Wherever a method is named below, the value is a machine-learned estimate of what it would give, not a calculation or measurement. Some random noise has been added.

We report the surrogate HSE E$_{b}$ for neutral defects (energy released on pairing) for Mg on Cu's site next to Si on Cu's site in Cu2O (Pn-3m) as 1.9 eV.
Property: E_bind for neutral pair from neutral constituents (energy cost of separating the pair); system: a complex of Ca on the Ga site and the Cu interstitial in zinc-blende GaSb; surrogate HSE value: 1.33 eV.
Entry for P on the O site next to Pd on the Ti site (P_O–Pd_Ti) in antiferrodistortive STO: surrogate HSE association energy (neutral pair from neutral constituents, energy cost of separating the pair) = 1.6 eV.
If you need the pair binding energy for neutral pair from neutral constituents (energy released on pairing) for the C-Pd pair (C_P–Pd_i) in zinc-blende InP (#216), surrogate HSE gives 1.2 eV.
With surrogate HSE, the binding energy (positive if they attract) (between neutral defects) for the complex formed by a Sn-for-In substitution and a Ni-for-Ga substitution (SnIn–NiGa) in CuAu-type InGaAs2 (compositionally ordered alloy) is 0.3 eV.
For a defect pair of a P-on-O substitution and a Ca-on-Be substitution in bromellite (BeO), surrogate HSE gives the binding energy of the complex (neutral pair from neutral constituents, positive = bound) as 0.1 eV.
Method: surrogate HSE; property: binding energy (positive if they attract) (between neutral defects); structure: Au on Si's site next to O on C's site in 3C-SiC (F-43m); value: about 3.5 eV.
